Compound	Theory	Remark	Work of adhesion W_ad for rigid separation [J/m2]
Nb3Tl–a-HfO2 interface, with 2 interfacial O atoms per nm²	ML-r2SCAN	a learned potential made the glass	2.42
Os3Pt–a-HfO2 interface, with 7 interfacial O atoms per nm²	ML-r2SCAN	a learned potential made the glass	1.97
crystalline Au3Ti–a-Al2O3 interface	ML-r2SCAN	a learned potential made the glass	1.76
largely disordered Zr3Ba–a-ZrO2 interface, with 4.5 interfacial O atoms per nm²	ML-r2SCAN	a learned potential made the glass	3.72
MoNb–a-SiO2 interface	ML-r2SCAN	a learned potential made the glass	2.02
crystalline NbW on amorphous HfSiO4 with 7 O/nm² between them	ML-r2SCAN	a learned potential made the glass	1.55
Ni3Ru–a-HfSiO4 interface, with 4.5 interfacial O atoms per nm²	ML-r2SCAN	a learned potential made the glass	1.39
crystalline Nb3MoN4–a-ZrO2 interface, with 2 interfacial O atoms per nm²	ML-r2SCAN	a learned potential made the glass	3.84
crystalline Zr3HfC4–a-HfSiO4 interface	ML-r2SCAN	a learned potential made the glass	1.25
crystalline Tc3Pt–a-Al2O3 interface, with 7 interfacial O atoms per nm²	ML-r2SCAN	a learned potential made the glass	1.68
crystalline TaZrC2–a-HfSiO4 interface, with 7 interfacial O atoms per nm²	ML-r2SCAN	a learned potential made the glass	1.33
crystalline Mo3Ru–a-Al2O3 interface, with 4.5 interfacial O atoms per nm²	ML-r2SCAN	a learned potential made the glass	2.11
Ni3Pb–a-Al2O3 interface	ML-r2SCAN	a learned potential made the glass	0.36
LaTi–a-ZrO2 interface	ML-r2SCAN	a learned potential made the glass	3.83
Ta3Nb–a-Al2O3 interface	ML-r2SCAN	a learned potential made the glass	3.08
crystalline WZrC2–a-SiO2 interface	ML-r2SCAN	a learned potential made the glass	1.04
OsAg–a-HfO2 interface	ML-r2SCAN	a learned potential made the glass	0.70
Re3Sr on amorphous HfSiO4 with 4.5 O/nm² between them	ML-r2SCAN	a learned potential made the glass	1.92
Mo3Cd–a-HfSiO4 interface, with 4.5 interfacial O atoms per nm²	ML-r2SCAN	a learned potential made the glass	1.47
crystalline Zr3Ti–a-ZrO2 interface	ML-r2SCAN	a learned potential made the glass	4.51
Ba3Hf on amorphous ZrO2	ML-r2SCAN	a learned potential made the glass	3.09
La3Ta on amorphous ZrO2	ML-r2SCAN	a learned potential made the glass	3.74
crystalline TaVC2–a-HfO2 interface, with 7 interfacial O atoms per nm²	ML-r2SCAN	a learned potential made the glass	2.89
crystalline NbZrN2 on amorphous ZrO2	ML-r2SCAN	a learned potential made the glass	2.41